Machine-learning estimates for known or invented materials (not calculations)

Formula, Symmetry, Case, Functional, Remark, Result
P21/c La2Si2O7(011) on Cmc21 Zn2PN3(100), -, -, ML-r²SCAN+rVV10, this method failed a lab check, work of separation per unit area 1.2 J m-2
Ru₄Ir₃, #166, -, ML-r2SCAN, -, bulk modulus B_0 355 GPa
RbAlP₂S₆, #43, "(110) surface plane, from the bulk band edges", ML-r2SCAN, -, valence band maximum below the vacuum level 6.4 eV
Zn (0001)/diamond-type C (111) stack, -, -, ML-r²SCAN+rVV10 with HSE06 band edges, -, Schottky barrier Φ_n 3.7 eV
Nb₂PS₁₀, #18, "nitrogen-on-sulfur substitution (N_S), at the chemical potential limit most favorable to the defect", ML-r²SCAN+rVV10 with HSE06 band edges, further charges may be stable, defect formation energy E^f for a mid-gap Fermi level 1.8 eV
CuAsTe, #62, -, ML-r²SCAN+rVV10, -, formation energy per atom 0.0 eV/atom
Ca₃Ga₂SnO₈, #10, (001) surface plane, ML-r2SCAN, -, valence band maximum below the vacuum level 5.8 eV
LuWO4Br, P4/nmm, "(001) surface, from the bulk band edges", ML-HSE06, -, valence band maximum below the vacuum level 8.3 eV
Ag₂CdSiTeS₃, #8, "vacant cadmium site (Va_Cd), at the chemical potential limit most favorable to the defect", ML-r²SCAN+rVV10 with HSE06 band edges, further charges may be stable, defect formation energy E^f for a mid-gap Fermi level 0.4 eV
PbSn₂Se₅, #62, (012) surface plane, ML-r²SCAN+rVV10, -, valence band maximum below the vacuum level 5.4 eV
CaBi₂/ZnO (0001), -, -, ML-r2SCAN, -, interface energy E_int -1.5 J m-2
junction between AlAs and Zn₀.₆₈₇₅Cd₀.₃₁₂₅S₀.₆₂₅Se₀.₃₇₅ grown on GaAs(001), -, -, ML-HSE06 with spin–orbit coupling, this method failed a lab check, E_c(Zn₀.₆₈₇₅Cd₀.₃₁₂₅S₀.₆₂₅Se₀.₃₇₅) - E_c(AlAs) -0.4 eV